interface between Cu3Au(111) and TiO2(001) (anatase structure) by ML-r2SCAN+rVV10 → interfacial distance 1.91 angstrom
interface between Rh(001) and CaZrO3(001) (orthorhombic perovskite structure) by ML-r2SCAN+rVV10 → interfacial distance 1.69 angstrom